Rough figures, taken from calculations and perturbed at random

m-HfO2, La-on-Hf substitution and one Ta atom in place of a host Hf atom on neighbouring sites
functional: approximate HSE06
energy of the 0/-1 transition above the valence band top: 4.87 eV